# ML estimates for real and hypothetical materials (not simulated directly)

Calculations on a neutral S vacancy (V_S) in monoclinic Sb₂PS₂ [C2/m] (S-rich) with ML-r²SCAN+rVV10 yield an energy of formation of 1.53 eV.
Calculations on amorphous Ge44S36Ta20 with ML-r²SCAN+rVV10 (remark: a learned potential made the glass) yield a Young modulus of 62 GPa.
With ML-r²SCAN+rVV10, we obtain for the trigonal Zn₄MnS₅ (0001) surface [P3m1] an E_surf of 0.73 J/m².
Calculations on a hexagonal NbN (101̄2)/InPO₄ (112) Schottky contact with ML-r²SCAN+rVV10 with HSE06 band edges (remark: this method failed a lab check) yield a barrier height ΦBn of 0.79 eV.
With ML-r²SCAN+rVV10 with HSE06 band edges, we obtain for Pnma CaZrO3(010) on F-43m CdSe(110), fit 2 a valence band offset (film relative to the substrate) of -1.98 eV.
With ML-DFT (r2SCAN), we obtain for tetragonal ZrTiFe₂S₄ [P4/mmm] (remark: without LO-TO splitting) an ω_max(Γ) of 350 cm-1.
With ML-r²SCAN+rVV10, we obtain for single-layer GeS contacted by TiSe₂ an energy per unit area to separate the interface into unrelaxed slabs of 0.32 J/m².
Calculations on YLiO2 [P63/mmc] with ML-DFT (r2SCAN) yield an isotope-pure κph at T = 300 K, averaged over directions (BTE, r2SCAN) of 7.9 W/(m K).